These calculated values have been blurred a little, so none is exact

Compound & Space group & System & Method & Complex binding energy for EF = Ev + Eg/2 (> 0 is attractive) [eV] \\
\hline
HfO2 & Pca21 & Mg on Hf's site next to Ti on Hf's site & approximate HSE06 & 0.12 \\